{"compound": "SiH5ClNO3PZn", "space_group": "P21/c", "method": "ML-r2SCAN+rVV10", "hole mass [m_e]": 7.7}
{"compound": "C6H6Cl2CuN4", "space_group": "P21, #4", "method": "ML-r2SCAN+rVV10", "hole mass [m_e]": 10.8}
{"compound": "Cu2ZnF6", "space_group": "P-1, #2", "method": "ML-DFT-r2SCAN", "hole mass [m_e]": 11.8}
{"compound": "ScGaTeO6", "space_group": "P-31c, #163", "method": "ML-DFT-r2SCAN", "hole mass [m_e]": 4.4}
{"compound": "BeTa2F12", "space_group": "P1, #1", "method": "ML-r2SCAN+rVV10", "hole mass [m_e]": 25.5}
{"compound": "CsKMg2P2", "space_group": "P21/c, #14", "method": "ML-r2SCAN+rVV10", "hole mass [m_e]": 1.17}
{"compound": "Rb2UI2Br4", "space_group": "I4/mmm", "method": "ML-r2SCAN+U", "hole mass [m_e]": 6.4}
{"compound": "B5H10Li2N4S2", "space_group": "P2/c, #13", "method": "ML-r2SCAN+rVV10", "hole mass [m_e]": 6.6}
{"compound": "CuGa5Se8", "space_group": "C2", "method": "ML-r2SCAN+rVV10", "hole mass [m_e]": 0.94}
{"compound": "CuAlI2Cl2", "space_group": "C2, #5", "method": "ML-r2SCAN+rVV10", "hole mass [m_e]": 4.1}
{"compound": "AuAs2", "space_group": "Pc, #7", "method": "ML-HSE06 with spin-orbit coupling where it matters, averaged at 300 K, over all directions", "mean hole mass in HSE06 [mₑ]": 0.45}
{"compound": "RaAl2(SeO4)2", "space_group": "P-1, #2", "method": "ML-r2SCAN+U", "hole mass [m_e]": 8.2}